ML estimates.

When tetragonal Bi4Ra3O12 (#123) is calculated with ML-r2SCAN meta-GGA, the predicted energy band gap is 0.0 eV.
We ran ML-r2SCAN meta-GGA on orthorhombic Y3Mn3AlAs2Pd8 (#36) and found that its predicted energy band gap is 0.0 eV.